Values estimated by a neural network.

| Crystal | Space group | System | Method | Remark | Result |
|---|---|---|---|---|---|
| (112) Na2SnS5 surface | I41cd, no. 110 | from the bulk band edges | ML-r²SCAN+rVV10 | - | ionisation energy 5.18 eV |
| Mg2CoGa3 | P63/mmc, no. 194 | - | ML-DFT-r2SCAN | - | compression modulus 86 GPa |
| elemental bismuth | R-3m, no. 166 | isolated W impurity | ML-r²SCAN+rVV10 | - | enthalpy of solution from the pure element 3.96 eV |
| amorphous 69SiO2–20TiO2–11ZrO2 (mol%) | - | - | ML-r²SCAN+rVV10 | a learned potential made the glass | gravimetric density 2.72 g/cm^3 |
| RbCrP2O7 | P21/c | (010) surface, from the bulk band edges | ML-DFT-HSE06 | - | ionisation energy 7.43 eV |
| AlAs1−xSbx (x = 0.75)/Zn0.5Mg0.5Se0.8125Te0.1875, strained to InP (001) | - | - | ML-HSE06 + SOC | this method failed a lab check | CBO (Zn0.5Mg0.5Se0.8125Te0.1875 − AlAs0.25Sb0.75) -0.24 eV |
| C28H30N4NiO8 | I4/mmm | - | ML-r²SCAN, quasi-harmonic to first order | - | r²SCAN orientation-averaged coefficient of linear thermal expansion at 300 K 16.6 ppm/K |
| RaY2O4 | Pnma, no. 62 | point defect Y_i | ML-DD-RSH-CAM | further charges may be stable | (1+/0) defect level above the top of the valence band 5.58 eV |
| Ti4VGa3 | I4/mmm, no. 139 | - | ML-DFT-r2SCAN | - | predicted band gap 0.00 eV |
| amorphous 80TiO2–20MgO (mol%) | - | - | ML-r²SCAN+rVV10 | a learned potential made the glass | Young's modulus 124 GPa |
| InAs1−xPx (x = 0.9375)/AlAs1−xPx (x = 0.0625), strained to InP (001) | - | - | ML-HSE06 + SOC | this method failed a lab check | VBO (InAs0.0625P0.9375 − AlAs0.9375P0.0625) -0.02 eV |
| Zr2RuVGa2 | P-3m1, no. 164 | - | ML-DFT-r2SCAN | without LO-TO splitting | highest-frequency Γ mode without LO–TO splitting 260 1/cm |
| Li2Hf6O13 | C2/m, no. 12 | - | ML-DFT-r2SCAN | - | r2SCAN electronic dielectric constant 3.84 |
| crystalline W3Rh on amorphous Al2O3 | - | - | ML-DFT-r2SCAN | a learned potential made the glass; this method failed a lab check | effective gate work function φ_m,eff 4.53 eV |
| (111) tricalcium diphosphide surface | Ia-3, no. 206 | - | ML-DFT-r2SCAN | - | ionisation energy 3.48 eV |
| (121) olivine-type Mg2GeS4 surface | - | from the bulk band edges | ML-DFT-HSE06 | - | ionisation energy 7.32 eV |
| CsCuPdTe3 | Cmcm | - | ML-DFT-HSE06 | - | predicted band gap 0.00 eV |
| Ba2In4IrGe3 | Cmcm, no. 63 | - | ML-DFT-r2SCAN | - | compression modulus 58 GPa |
| CsNiInF6 | Imma, no. 74 | - | ML-r²SCAN+U | - | m_e* 0.59 m_0 |
| U2GaC | C2/m, no. 12 | - | ML-DFT-r2SCAN | - | bulk resistivity at room temperature 117 μΩ cm |
| MgAu4 | I4/m | - | ML-DFT-PBEsol | - | bulk resistivity at room temperature 4.51 μΩ cm |
| CaSr6Y4 | P1, no. 1 | - | ML-DFT-r2SCAN | - | predicted band gap 0.00 eV |
| Ta2TiAl2Ag | Fd-3m, no. 227 | - | ML-DFT-r2SCAN | - | rigidity modulus 89 GPa |
| Mn2VF6 | P42/mnm | - | ML-r²SCAN+U and HSE06 | - | static relative permittivity 6.16 |